Machine-learning estimates, not calculations

According to ML-r2SCAN+rVV10, copper indium sulfide (101) [I-42d] covered by Ti3B4(001) [Immm] (remark: this method failed a lab check: work of separation) has a work of separation of 2.1 J/m².

According to ML-r2SCAN+rVV10, Nb3B4(001) [Immm] covered by nickel disilicide (110) [Fm-3m] has a work of separation of 3.76 J/m².